Estimated by a model fitted to DFT

With surrogate r2SCAN, we obtain for vanadium migration by the interstitial mechanism in GeO2 (P42/mnm) (rutile, charge +2) a migration barrier of 1.15 eV. With estimated HSE06, we obtain for phosphorus on the silicon site next to interstitial copper in silicon (remark: shallow levels aren't counted) a location of ε(+2/+1) above the valence band edge of 0.53 eV.